Surrogate-model predictions for known or invented materials (not simulated directly):

At the ML-HSE level, monoclinic Zr3Zn2O8(31-1) (C2/m, monoclinic) (from the bulk band edges) shows a VBM depth below vacuum of 7.86 eV.
According to ML-HSE, tetragonal MgSiAs2(101) (I-42d, tetragonal) (from the bulk band edges) has a VBM depth below vacuum of 4.91 eV.
According to ML-HSE, orthorhombic BiDyO3(010) (Pnma, orthorhombic) (from the bulk band edges) (remark: 4f levels left out) has a VBM depth below vacuum of 5.22 eV.
At the ML-r²SCAN level, orthorhombic HfC2N4(010) (Pnnm, orthorhombic) (from the bulk band edges) shows a VBM depth below vacuum of 6.92 eV.